Surrogate-model predictions for materials that may not exist:

Q: What does ML-DFT (r2SCAN) give for HfRhSi in Pnma?
A: The interband ε2 (1.5 eV) is 25.2.

Task: estimate the ML-DFT (r2SCAN) result for Ba3Sr2In2 in R-3m.
Answer: interband ε2 (1.5 eV) 15.9